Approximate values: calculated results with some random noise added.

For Va_Ru-mediated Al_Ru diffusion in Ru, the migration barrier (in all three dimensions) at the approximate r2SCAN level of theory is about 2.2 eV.
Note that the approximate r2SCAN (VASP, relaxed, k points: 3) shift of the electron barrier for P replacing Si in atomic layer 5 of the interface between amorphous Ti₀.₅₀(Si,Ge)0.50 and Si₀.₅Ge₀.₅ (site 3, coordinated to 1 Ge and 3 Si, wide sample 3) is about -0.30 eV.
Note that the approximate HSE06 binding energy (positive if they attract) (between neutral defects) for the Al-S pair (AlGa–SN) in GaN is about 0.1 eV.
Q: What is the approximate HSE06 metastable transition level below conduction band (0/-1) for a vacant O site (VO) in wurtzite BeO? A: 1.51 eV.
For the transition level above valence band (+2/0) of S on O's site next to interstitial O in monoclinic HfO2 (P21/c) (remark: S_O–O_i(+2) has rearranged away from the named sites; S_O–O_i(0) has rearranged away from the named sites), approximate PBE0 yields about 3.11 eV.
For In0.3125Al0.6875P/Al0.125Ga0.875As on AlAs(001), approximate HSE06 + SOC gives the electron barrier from the first layer into the second as about 0.3 eV.
